| Crystal | Symmetry | Case | Functional | Remark | Result |
|---|---|---|---|---|---|
| Ba2YSi3Ir3 | Pmm2 | - | ML-r²SCAN | - | cohesive energy of the solid 5.7 eV atom⁻¹ |
| Mn2ZrF8 | C2/m, #12 | - | ML-r2SCAN+U | - | elastic stiffness C11 110 GPa |
| NdFeTe2 | P21/c, #14 | - | an ML model of an independent-particle absorption spectrum (r2SCAN, shifted to HSE06's gap) | - | index of refraction at 589 nm 3.9 |
| Zn2SnSiN4 | Pmn21, #31 | - | ML-HSE | - | predicted Eg^dir 2.5 eV |
| YCoAl | C2/m | - | ML-r²SCAN | - | 633 nm reflectance 53 % |
| Sc3Au3Bi4 | I-43d, #220 | - | ML-r²SCAN | - | vl 3.4 km/s |
| RhAs2 | P21/c | Si on As's site | ML-DD-RSH-CAM | further charges may be stable | (0/-) thermodynamic transition level below the conduction band edge 0.6 eV |
| Co2MnSn | Fm-3m | - | ML-r²SCAN | - | interband imaginary permittivity ε″ at 3 eV 19 |